Neural-network predictions for real and hypothetical materials (not simulated directly)

- CuBSeS (1 1 0) surface [I2$_{1}$2$_{1}$2$_{1}$, orthorhombic], from the bulk band edges: ML-HSE06 hybrid DFT ionization potential (IP) 5.64 eV
- zircon-type TbVO$_{4}$ (1 0 0) surface, from the bulk band edges: ML-HSE06 hybrid DFT (remark: 4f levels left out) ionization potential (IP) 8.76 eV